{"formula": "MgS0.9375Se0.0625/In0.25Ga0.75Sb on Ge(110)", "xc": "ML-HSE06+SOC", "remark": "this method failed a lab check", "valence band discontinuity ΔEv (positive if higher in MgS₀.₉₃₇₅Se₀.₀₆₂₅) [eV]": -2.49}
{"formula": "rock salt PdC", "case": "vacancy-mediated carbon self-diffusion, path: the easiest", "xc": "ML-r2SCAN on a learned potential's paths", "activation energy for migration [eV]": 1.41}
{"formula": "K₂Se(111) [Fm3̄m]/Si(100) [Fd3̄m] stack", "xc": "ML-r2SCAN+rVV10 with HSE06 band edges", "valence band discontinuity ΔEv (positive if higher in K₂Se) [eV]": -1.56}
{"formula": "β-Al₁.₂₅In₀.₅Ga₀.₂₅O₃/β-In₀.₅Al₀.₅GaO₃ heterojunction, strained to β-Al₀.₂₅In₀.₂₅Ga₁.₅O₃ (2̄01)", "xc": "an ML model of a dielectric-dependent hybrid+SOC", "remark": "this method failed a lab check", "valence band discontinuity ΔEv (positive if higher in β-Al₁.₂₅In₀.₅Ga₀.₂₅O₃) [eV]": -0.32}